Ir4 Sc2 Zn3 [No. 12] by ML-r2SCAN => volume-normalized absorption cross section of a small nanosphere in water (700–1350 nm) 3.90 μm²/μm³
Sr2Sb2O7 [Imma], Sb vacancy, in the growth that favours it most by ML-r2SCAN with HSE06 band edges (remark: further charges may be stable) => E_form at the VBM (q = +2) 5.47 eV
Mo1 Ni1 Pd1 [No. 194] by ML-r2SCAN => DOS at the Fermi level 0.76 per eV per atom
I3 Rb1 V1 [No. 185] by ML-r2SCAN+U+rVV10 shifted to the HSE06 gap => Abbe number Vd 22.7
BaCdS2 [Pnma] by ML-r2SCAN => electron effective mass along the c axis 0.41 m₀
Co1 Nb3 Se6 [No. 182] by ML-r2SCAN => bulk resistivity times mean free path along the axis where the product is largest 97 ×10⁻¹⁶ Ω m²
Au2 Ba1 O8 Sr4 [No. 139] by ML-r2SCAN shifted to the HSE06 gap => optical birefringence (λ → ∞) 0.225
C26H29PO6 [No. 1] by ML-r2SCAN+rVV10 => ΔE(VB1–VB2) 0.133 eV
O2 Pr2 Te1 [No. 139] by ML-r2SCAN shifted to the HSE06 gap => n⊥c (λ = 589 nm) 2.75
Fe2 In7 La3 Si5 [No. 166] by ML-r2SCAN => R(633 nm) 57.5 %
ordered InTe0.5S2.5 [No. 62] by ML-r2SCAN shifted to the HSE06 gap => energy at which direct absorption first reaches 10 per micrometre 2.63 eV
Ca4 Ni3 Pd3 Pt4 [No. 12] by ML-r2SCAN => spin polarization of the current 19 %
ordered BaTe0.75S0.25 [No. 31] by ML-r2SCAN+rVV10 => energy difference between the first and second conduction bands 0.05 eV
Ga3 Nb1 Rh2 [No. 65] by ML-r2SCAN => resistivity–mean free path product along the best axis 14.2 ×10⁻¹⁶ Ω m²
Na2 O3 Pt1 [No. 12] by ML-r2SCAN shifted to the HSE06 gap => maximum theoretical PV efficiency for a 0.5-micrometer-thick absorber (direct absorption only) 0.9 %
Ag2 Ba1 F8 [No. 97] by ML-r2SCAN shifted to the HSE06 gap => linear absorption coefficient (direct transitions, 589 nm) 0.0 per μm
Eu1 Pd2 Sn2 [No. 129] by ML-r2SCAN => theoretical density 8.83 g cm⁻³
CsH2GaO3 [P21/c] by ML-r2SCAN shifted to the HSE06 gap => Δn(589 nm) 0.0194
Ge2 K2 Se5 [No. 15] by ML-r2SCAN+rVV10 => elastic tensor component C13 11 GPa
non-crystalline 46.9GeO2·23.5Ga2O3·29.6SnO2 by ML-r2SCAN with HSE06's shift (remark: a learned potential made the glass; this method failed a lab check) => RI at 633 nm 1.881
Au9 Pd2 Yb3 [No. 71] by ML-r2SCAN => solar energy absorption of an opaque layer 36.4 %
Fe2CoCu [Immm], (001) surface by ML-r2SCAN => isotropic part of the surface stress tensor (positive for tension) 1.87 N/m
Ca8 Ga2 Zr1 [No. 12] by ML-r2SCAN => absorptive part of the interband relative permittivity at 0.5 eV 47
V3SbTe2 [Cmcm] by ML-r2SCAN => maximum spin moment within an atomic sphere 2.17 μ_B